Within ML-r2SCAN+rVV10 with HSE06 band edges, 1L PdS$_2$ in contact with TiTe$_2$ (remark: this method failed a lab check) is found to have a barrier height Φ$_{Bn}$ of 0.97 eV.

Within ML-DFT-HSE06, La$_2$ThS$_5$ [Pnma, No. 62] is found to have an optical dielectric constant of 6.71.

Within ML-DFT-r2SCAN, a crystalline CuTc/a-ZrO$_2$ stack, with 4.5 O/nm² at the interface (remark: a learned potential made the glass; this method failed a lab check) is found to have an effective work function of the metal on the dielectric of 4.78 eV.

The (100) face of barium hydroxide iodide [Pnma, No. 62] (from the bulk band edges) was studied in ML-DFT-HSE06, where its E$_{vac}$ − E$_{VBM}$ equals 6.46 eV.

Within ML-r2SCAN+U, the (110) surface of AlCrBS2O4 [P42nm] is found to have a surface energy per unit area of 0.73 J m⁻².

Within ML-DFT-r2SCAN, largely disordered NiMo on amorphous ZrO2 with 7 O/nm² between them (remark: a learned potential made the glass; this method failed a lab check) is found to have an effective work function of the metal on the dielectric of 4.67 eV.

Within ML-r2SCAN+U+rVV10, the (302) face of TaTi$_2$Al$_2$SbO$_{12}$ [P2$_1$/c, No. 14] is found to have an E$_{vac}$ − E$_{VBM}$ of 7.69 eV.

Within ML-DFT-r2SCAN, Mg2GaAlO5 [Ima2] is found to have a shear modulus μ of 93 GPa.

Within ML-DFT-r2SCAN, SrSn(BO3)2 [R-3] is found to have an effective mass of electrons of 0.69 m₀.

Within ML-HSE06 + SOC, Al$_{0.75}$Ga$_{0.25}$N/Mg$_{0.375}$Zn$_{0.625}$O, coherently strained to (10−10)-oriented AlN (remark: this method failed a lab check) is found to have a valence band lineup (first layer measured from the second layer) of -0.35 eV.

NiZrGa2Cd2 [P-3m1] was studied in ML-DFT-r2SCAN, where its heat of formation equals -0.26 eV per atom.

La(NH$_3$)PO$_4$ [P3, No. 143] was studied in ML-r2SCAN+rVV10, where its estimated bandgap equals 5.34 eV.

HfTiNi$_2$Au$_3$ [I-42m, No. 121] was studied in ML-DFT-r2SCAN, where its estimated bandgap equals 0.00 eV.

ordered Mg$_{0.75}$Cd$_{0.25}$Te [P-43m, No. 215] was studied in ML-r2SCAN0, where its static dielectric constant κ equals 7.7.

Within ML-r2SCAN with hybrid band edges, GaN covered by a-Nd$_{0.8}$Si$_{0.2}$O$_{0.64}$N$_{0.64}$ (remark: a learned potential made the glass; this method failed a lab check; 4f levels left out) is found to have a conduction band lineup (insulator measured from the semiconductor) of 0.77 eV.

The (111) face of Sc$_2$Cu$_5$Al$_5$ [Pmmm, No. 47] was studied in ML-DFT-r2SCAN, where its E$_{ads}$(S) from r2SCAN equals -2.73 eV.

amorphous Cu-Co-Ta alloy (21 at.% Co and 10 at.% Ta, balance Cu) was studied in ML-DFT-r2SCAN (remark: a learned potential made the glass; the modulus is about 15% above a fully relaxed glass's), where its modulus of elasticity in tension equals 109 GPa.

amorphous tellurium aluminum oxide (Al/(Te+Al) = 0.48) was studied in ML-DFT-HSE06 (remark: a learned potential made the glass), where its estimated electronic gap counting tail states equals 3.80 eV.

Within ML-DFT-HSE06, the (01-1) face of Yb$_2$(N$_2$O$_4$)(HPO$_3$)$_2$·4H$_2$O [P-1, No. 2] (from the bulk band edges) is found to have an E$_{vac}$ − E$_{VBM}$ of 8.68 eV.

1L GeS in contact with NiAl(110) was studied in ML-r2SCAN+rVV10 with HSE06 band edges (remark: this method failed a lab check), where its barrier height Φ$_{Bn}$ equals 1.15 eV.

Within ML-DFT-PBEsol, Ti3Ru2 [P4/mmm] is found to have a bulk elastic modulus of 197 GPa.

Within ML-DFT-r2SCAN, LiN2O6Rb [R-3] is found to have a heat of formation of -1.00 eV per atom.

CaCu [P6$_3$/m, No. 176] was studied in ML-DFT-r2SCAN, where its estimated bandgap equals 0.00 eV.

Within ML-r2SCAN+U, Sr$_5$Mn$_3$Cr$_3$Fe$_3$IO$_{21}$ [P6$_3$, No. 173] is found to have an effective mass of electrons of 16.2 m₀.

The (010) face of SnRh$_2$Br$_2$Cl$_6$ [Cc, No. 9] was studied in ML-r2SCAN+rVV10, where its surface energy per unit area equals 0.28 J m⁻².

Within ML-r2SCAN+rVV10, the (010) face of La$_6$ReRuI$_6$ [Cmcm, No. 63] is found to have a workfunction of 3.52 eV.

Within ML-DFT-r2SCAN, the (100) face of Ir$_9$Au$_5$ [C2/m, No. 12] is found to have a workfunction of 5.11 eV.

Within ML-r2SCAN with HSE06's shift, a-SiCaZrON (25.9 at.% Si, 14.3 at.% Ca, 4.5 at.% Zr, 16.1 at.% O and 39.3 at.% N) (remark: a learned potential made the glass; this method failed a lab check) is found to have an estimated band gap energy by the Tauc method of 3.70 eV.

ZrTaC2 [P4/mmm] was studied in ML-DFT-r2SCAN, where its electron-phonon resistivity at 300 K equals 17.9 μΩ·cm.

the hexagonal WS$_2$(0001)/orthorhombic OsP$_2$(010) heterojunction was studied in ML-r2SCAN+rVV10 with HSE06 band edges, where its valence band lineup (film measured from the substrate) equals 0.61 eV.

Within ML-DFT-r2SCAN, GdNbSN2 [Pna21] is found to have a shear modulus μ of 65 GPa.

Within ML-DFT-r2SCAN, CsPbH$_3$ [R3m, No. 160] (at 300 K) is found to have a κ$_L$ (isotopically pure) of 1.72 W m⁻¹ K⁻¹.